ML-r2SCAN predicts that a neutral vacancy on the Po sublattice (V$_{\mathrm{Po}}$) in tetragonal Ga$_{2}$PoS$_{4}$ (space group I4/m, no. 87) (Po-rich growth conditions) has a defect formation energy of 1.51 eV.
ML-r2SCAN+rVV10 gives a neutral vacancy on the Te sublattice (V$_{\mathrm{Te}}$) in cubic Cd$_{7}$NiTe$_{8}$ (space group F-43m, no. 216) (Te-rich growth conditions) a defect formation energy of 2.41 eV.
ML-r2SCAN gives a neutral vacancy on the Nb sublattice (V$_{\mathrm{Nb}}$) in hexagonal AlNb$_{4}$C$_{2}$P (space group P-6m2, no. 187) (Nb-rich growth conditions) a defect formation energy of 3.51 eV.
ML-r2SCAN gives a neutral vacancy on the Mo sublattice (V$_{\mathrm{Mo}}$) in orthorhombic MoMg$_{3}$N$_{4}$ (space group Pmn2$_{1}$, no. 31) (Mo-rich growth conditions) a defect formation energy of 9.37 eV.
ML-r2SCAN predicts that a neutral vacancy on the Mo sublattice (V$_{\mathrm{Mo}}$) in cubic Mo$_{24}$Si$_{7}$P (space group Im-3, no. 204) (Mo-rich growth conditions) has a defect formation energy of 1.79 eV.
ML-r2SCAN+rVV10 gives a neutral vacancy on the Po sublattice (V$_{\mathrm{Po}}$) in tetragonal polonium dioxide (PoO$_{2}$) (space group P4$_{2}$/mbc, no. 135) (Po-rich growth conditions) a defect formation energy of 5.99 eV.
ML-r2SCAN gives a neutral O vacancy in Ba3Sm2O6 (space group I4/mmm) (O-rich) a defect formation energy of 5.99 eV.
ML-r2SCAN gives a neutral vacancy on the Mo sublattice (V$_{\mathrm{Mo}}$) in orthorhombic W$_{9}$Mo$_{4}$AlN$_{20}$ (space group Cmmm, no. 65) (Mo-rich growth conditions) a defect formation energy of 3.43 eV.
ML-r2SCAN gives a neutral vacancy on the Mg sublattice (V$_{\mathrm{Mg}}$) in tetragonal Cd$_{2}$PdMg (space group P4/mmm, no. 123) (Mg-rich growth conditions) a defect formation energy of 0.99 eV.
ML-r2SCAN gives a neutral vacancy on the Ag sublattice (V$_{\mathrm{Ag}}$) in rhombohedral Al$_{2}$Ag$_{7}$Ca$_{3}$ (space group R-3m, no. 166) (Ag-rich growth conditions) a defect formation energy of 0.84 eV.
ML-r2SCAN predicts that a neutral vacancy on the O sublattice (V$_{\mathrm{O}}$) in trigonal Ca$_{3}$Ga$_{3}$Ge$_{2}$TaO$_{14}$ (space group P321, no. 150) (O-rich growth conditions) has a defect formation energy of 3.66 eV.
ML-r2SCAN predicts that a neutral vacancy on the O sublattice (V$_{\mathrm{O}}$) in monoclinic lithium dichromate (Li$_{2}$Cr$_{2}$O$_{7}$) (space group C2/m, no. 12) (O-rich growth conditions) has a defect formation energy of 1.76 eV.